Learned estimates of DFT results for real and hypothetical materials (not calculations):

1. Ca2Nb2GeO9 (Cm): ML-r2SCAN+rVV10 and r2SCAN energy-harvesting figure of merit FOM_max 21.22 GPa
2. sodium strontium iridium hydride NaSrIrH6 (F-43m): ML-DFT (r2SCAN) maximum d_33 over all directions 5.1 pC/N